Surrogate-model predictions

According to ML-estimated HSE06, the Mg(Zr)-C(Zr) associate in monoclinic zirconium dioxide (space group #14) has an E_bind for neutral pair from neutral constituents (energy cost of separating the pair) of 1.3 eV.
At the estimated HSE06 level, the In(Ga)-Hf(Ga) associate in α-gallium(III) nitride shows an E_bind for Hf(Ga)⁺ + In(Ga)⁰ ⇌ (Hf(Ga)–In(Ga))⁺ (energy cost of separating the pair) of 0.02 eV.
At the ML-r²SCAN level, phosphorus interstitial migration in zinc-blende cadmium telluride (space group #216) (singly positive) shows a migration barrier of 0.51 eV.
At the estimated HSE06 level, the Na(i)-Al(Hf) associate in monoclinic hafnia (remark: shallow levels aren't counted) shows a trap depth Ec − Et (+/0) of 5.07 eV.
According to ML-estimated HSE06, the Si(Hf)-P(Hf) associate in HZO (HfZrO4) (space group #7) (long-range-ordered alloy) has an E_bind for Fermi level at the conduction band minimum (energy cost of separating the pair) of -0.54 eV.
At the ML-HSE06 level, the Zr(Ga)-C(Ga) associate in beta-gallium(III) oxide (space group #12) shows an E_bind for neutral pair from neutral constituents (energy cost of separating the pair) of 0.48 eV.
According to ML-predicted HSE06, As on C's site next to Mo on Si's site in 4H-SiC (space group P63mc) (remark: shallow levels aren't counted) has a trap level Et − Ev (0/-) of 3.09 eV.
At the ML-estimated HSE06 level, the Mg(Al)-Fe(Al) associate in alpha-aluminum oxide (space group #167) shows an E_bind for Fe(Al)²⁻ + Mg(Al)⁻ ⇌ (Fe(Al)–Mg(Al))³⁻ (energy cost of separating the pair) of -0.85 eV.
At the ML-estimated HSE06 level, the O(S)-Cd(W) associate in 2H-tungsten disulphide (space group #194) shows an E_bind for Cd(W)²⁻ + O(S)⁰ ⇌ (Cd(W)–O(S))²⁻ (energy cost of separating the pair) of 0.46 eV.
According to estimated HSE06, the F(i)-Se(O) associate in IGZO (InGaZnO4) (space group #10) (long-range-ordered alloy) (remark: shallow levels aren't counted) has a trap level Et − Ev (+/-) of 1.55 eV.
At the ML-HSE06 level, the F(O)-Ca(Si) associate in α-quartz silicon dioxide (remark: shallow levels aren't counted) shows a trap depth Ec − Et (+/0) of 6.4 eV.
At the ML-predicted r²SCAN level, fluorine interstitial migration in diamond-cubic germanium (space group #227) (singly positive) shows a migration barrier of 1.15 eV.
According to ML-HSE06, vacancy-mediated tungsten diffusion on the gallium sublattice in zinc-blende gallium antimonide (space group #216) (doubly positive) has a migration barrier of 2.04 eV.
According to estimated HSE06, C on Si's site next to Zr on Si's site in beta-Si3N4 (space group P63/m) has an E_bind for C(Si)⁻ + Zr(Si)⁰ ⇌ (C(Si)–Zr(Si))⁻ (energy cost of separating the pair) of 1.49 eV.
At the surrogate HSE06 level, Hf on Al's site next to Se on N's site in wurtzite AlN (space group P63mc) (remark: shallow levels aren't counted) shows a trap level Et − Ev (0/-) of 5.42 eV.
At the ML-estimated HSE06 level, the Cu(i)-Ti(Hf) associate in hafnium orthosilicate (HfSiO4) (space group #141) shows an E_bind for neutral pair from neutral constituents (energy cost of separating the pair) of 3.54 eV.
At the surrogate r²SCAN level, Si migration by the interstitial mechanism in In2O3 (space group Ia-3) (bixbyite, charge +2) shows a migration barrier of 1.57 eV.
At the estimated HSE06 level, the Nb(Ga)-Li(Ga) associate in zinc-blende gallium(III) arsenide (space group #216) shows an E_bind for Li(Ga)²⁻ + Nb(Ga)⁺ ⇌ (Li(Ga)–Nb(Ga))⁻ (energy cost of separating the pair) of 0.7 eV.
At the ML-r²SCAN level, vacancy-mediated titanium diffusion on the magnesium sublattice in rock-salt magnesia (space group #225) (singly negative) shows a migration barrier of 2.66 eV.
According to surrogate r²SCAN, Bi migration by the interstitial mechanism in GeO2 (space group P3121) (α-quartz, charge +3) has a migration barrier of 0.83 eV.
According to surrogate HSE06, Be on Ga's site next to Si on Ga's site in zinc-blende GaP (space group F-43m) has an E_bind for Be(Ga)⁻ + Si(Ga)⁺ ⇌ (Be(Ga)–Si(Ga))⁰ (energy cost of separating the pair) of 0.34 eV.
At the estimated HSE06 level, the Na(i)-B(Ga) associate in CuAu-I ordered InGaAs2 (long-range-ordered alloy) shows an E_bind for B(Ga)⁰ + Na(i)⁺ ⇌ (B(Ga)–Na(i))⁺ (energy cost of separating the pair) of -0.11 eV.
At the ML-HSE06 level, the Na(i)-Y(Ti) associate in anatase titania shows an E_bind for Y(Ti)⁻ + Na(i)⁺ ⇌ (Y(Ti)–Na(i))⁰ (energy cost of separating the pair) of 0.06 eV.
At the ML-HSE06 level, the Lu(Sn)-Ga(Sn) associate in rutile stannic oxide shows an E_bind for Ga(Sn)⁰ + Lu(Sn)⁰ ⇌ (Ga(Sn)–Lu(Sn))⁰ (energy cost of separating the pair) of 0.91 eV.
At the ML-r²SCAN level, Al migration by the vacancy mechanism in NiSi2 (space group Fm-3m) (fluorite-type, on Si's site, paired with a vacancy of Si) shows a migration barrier of 1.8 eV.
According to estimated HSE06, interstitial Li next to interstitial Ni in diamond cubic Si (space group Fd-3m) has an E_bind for neutral pair from neutral constituents (energy cost of separating the pair) of 0.08 eV.
According to ML-HSE06, Li on In's site next to interstitial H in zinc-blende InP (space group F-43m) has an E_bind for Li(In)⁻ + H(i)⁺ ⇌ (Li(In)–H(i))⁰ (energy cost of separating the pair) of 1.11 eV.
According to estimated r²SCAN, N migration by the interstitial mechanism in Y2O3 (space group Ia-3) (bixbyite, charge +1) has a migration barrier of 1.84 eV.
According to estimated HSE06, B on Zn's site next to La on Zn's site in zinc-blende ZnS has an E_bind for Fermi level in the middle of the gap (energy cost of separating the pair) of -0.03 eV.
At the ML-predicted r²SCAN level, silicon interstitial migration in tetragonal stannous oxide (space group #129) (net charge +4) shows a migration barrier of 1.48 eV.
According to ML-predicted HSE06, Sn on La's site next to Sr on La's site in hexagonal La2O3 (space group P-3m1) (remark: shallow levels aren't counted) has a trap level Et − Ev (0/2-) of 3.72 eV.
According to surrogate r²SCAN, vacancy-mediated potassium diffusion on the silicon sublattice in orthorhombic nickel monosilicide (space group #62) has a migration barrier of 1.89 eV.